Machine-learning estimates, not calculations

compound  functional  work of separation [J/m²]
cubic La(111) grown on tetragonal Nb5Se4(110)  surrogate r2SCAN+rVV10  1.98